Surrogate-model predictions

| Crystal | Symmetry | System | Functional | Remark | Result |
|---|---|---|---|---|---|
| monoclinic hafnia | - | substitutional P on the O site neighboring an interstitial vanadium atom | estimated HSE | shallow levels aren't counted | (+4/+2) transition level below the conduction band 3.93 eV |
| monoclinic Ga2O3 | - | nearest-neighbour pair of W occupying one Ga site and one Zn atom in place of a host Ga atom | estimated HSE06 | - | binding energy (positive if they attract) (Fermi level at mid-gap) 1.05 eV |
| α-BeO | - | La_Be-Sb_Be pair | surrogate HSE06 | - | binding energy (Fermi level at the valence band's top) -2.13 eV |
| SiGe, ordered as zinc blende (the real alloy is random) | - | H on the Si site beside B on the Si site | surrogate HSE06 | - | energy released by the reaction B_Si(-1) + H_Si(-2) → B_Si–H_Si(-3) -0.51 eV |
| bulk hexagonal BN | - | As_B-C_i pair | surrogate HSE06 | - | stabilization energy of the pair in As_B(0) + C_i(0) → As_B–C_i(0) 2.8 eV |
| wurtzite GaN | - | nearest-neighbour configuration of Si at a site normally held by Ga and the Mn_i defect | surrogate HSE06 | - | binding energy (positive if they attract) (Si_Ga(+1) + Mn_i(+3) → Si_Ga–Mn_i(+4)) -1.54 eV |
| β-Si3N4 | - | nearest-neighbour pair of one In atom in place of a host Si atom and La on the Si sublattice | estimated HSE06 | shallow levels aren't counted | (-1/-2) level measured from the valence band maximum 1.99 eV |
| SiC | - | vacancy-mediated As_C (V_C partner) with charge -2, 3C | ML-r2SCAN | - | energy barrier for diffusion (excluding formation) 3.7 eV |
| rutile GeO2 | P42/mnm | B on Ge's site next to P on O's site | ML-HSE06 | shallow levels aren't counted | ε(-1/-2) above the valence band maximum 2.96 eV |
| CaF2 | Fm-3m | first-neighbour pair formed by Si occupying one Ca site and interstitial Co | estimated HSE06 | - | fixed-charge binding energy for Si_Ca(+2) + Co_i(+1) → Si_Ca–Co_i(+3) 0.15 eV |
| θ-Al2O3 | - | complex of Ta substituting for Al and the O monovacancy at nearest-neighbour separation | ML-estimated HSE06 | shallow levels aren't counted | transition level above valence band (+2/+1) 3.53 eV |
| hafnon (HfSiO4) | - | F on O's site next to K on Si's site | surrogate HSE06 | - | binding energy for F_O(+1) + K_Si(+1) → F_O–K_Si(+2) 1.37 eV |
| HfZrO4 | Pc | B_Zr substitutional defect adjacent to Ga substituting for Zr, an ordered alloy | estimated HSE06 | - | binding energy (positive if they attract) (B_Zr(-3) + Ga_Zr(-1) → B_Zr–Ga_Zr(-4)) 0.26 eV |
| Y2O3 | - | interstitial Ga atom with charge -1, bixbyite | ML-HSE06 | - | rate-limiting migration barrier 1.05 eV |
| c-Si | - | complex of chlorine substituting for silicon and interstitial nickel | ML-estimated HSE06 | - | binding energy (positive if they attract) (Cl_Si(+2) + Ni_i(0) → Cl_Si–Ni_i(+2)) 0.28 eV |
| wurtzite AlN | - | Te at a site normally held by N and Cl substituting for N side by side | ML-HSE06 | - | binding energy of the -1 complex 0.6 eV |
| hexagonal La2O3 | - | As_O substitution next to an O_i interstitial | estimated HSE06 | shallow levels aren't counted | thermodynamic +7/+5 level above the valence band 0.38 eV |
| zinc-blende BAs | - | Ga on As's site next to interstitial Cr | ML-predicted HSE06 | - | stabilization energy of the pair in Ga_As(0) + Cr_i(+1) → Ga_As–Cr_i(+1) 1.07 eV |
| α-quartz SiO2 | - | C on Si's site next to Lu on Si's site | ML-HSE06 | - | binding energy in the neutral charge state 1.45 eV |
| cubic ZnSe | - | first-neighbour pair formed by one Cd atom in place of a host Zn atom and a vacant Zn site | ML-HSE06 | shallow levels aren't counted | (+1/0) level measured from the valence band maximum 0.05 eV |
| alpha-SnO | - | pair made of a vanadium interstitial and a fluorine substitutional on oxygen | ML-HSE06 | shallow levels aren't counted | (+3/+4) defect level above the top of the valence band 0.19 eV |
| diamond | - | Li_i-O_i complex | ML-estimated HSE06 | shallow levels aren't counted | thermodynamic charge transition level (+1/-1) from the valence band 2.84 eV |
| ZnS | F-43m | interstitial Br with charge +1, zinc-blende | estimated r2SCAN | - | rate-limiting migration barrier 0.67 eV |
| zinc-blende CdTe | F-43m | single Cu interstitial adjacent to a vacancy left by a missing Cd atom | ML-predicted HSE06 | - | binding energy (positive if they attract) (Fermi level at the conduction band's bottom) 0.96 eV |
| diamond-cubic Ge | - | Al_Ge-Mn_Ge complex | ML-HSE06 | shallow levels aren't counted | transition level below conduction band (0/-1) 0.26 eV |
| In2O3 | Ia-3 | Ge on interstitial sites carrying total charge +4, bixbyite | estimated r2SCAN | - | energy barrier for diffusion (excluding formation) 1.48 eV |
| Pt | - | Re_Pt–V_Pt pair, fcc | ML-estimated r2SCAN | - | diffusion barrier 1.69 eV |
| zinc-blende ZnTe | - | nearest-neighbor pair of the Te vacancy and Si on the Zn site | ML-predicted HSE06 | - | binding energy (positive if they attract) (Si_Zn(0) + v_Te(0) → Si_Zn–v_Te(0)) 0.87 eV |
| MgO | Fm-3m | Na at a site normally held by Mg as a nearest neighbour of C at a site normally held by O | estimated HSE06 | - | association energy for C_O(+2) + Na_Mg(-1) → C_O–Na_Mg(+1) 1.37 eV |
| zinc-blende GaAs | F-43m | Hf_Ga-P_Ga complex | ML-predicted HSE06 | - | binding energy (positive if they attract) (between neutral defects) 0.34 eV |
| rutile SnO2 | - | Ca_Sn-Hf_Sn pair | ML-predicted HSE06 | - | binding energy (positive if they attract) (Ca_Sn(+1) + Hf_Sn(0) → Ca_Sn–Hf_Sn(+1)) 0.65 eV |
| rutile TiO2 | - | Ga on Ti's site next to Si on Ti's site | surrogate HSE06 | - | complex binding energy for total charge +1 0.35 eV |